crystal	space group	case	theory	result
C$_{2}$KO$_{12}$Ta$_{3}$	P$\bar{1}$, No. 2	-	ML-DFT (r2SCAN)	estimated band gap E$_{g}$ 3.56 eV
O$_{48}$PtSc$_{7}$W$_{12}$(1$\bar{1}$0)	P1, No. 1	from the bulk band edges	ML-DFT (r2SCAN)	valence band maximum below the vacuum level 7.26 eV
Ba$_{2}$Mn$_{4}$Sn$_{3}$Zn	I4/mmm, No. 139	-	ML-DFT (r2SCAN)	estimated band gap E$_{g}$ 0.00 eV
LuPt2Ga2	P4/mmm	-	ML-DFT (r2SCAN)	plasma energy ħω_p 5.46 eV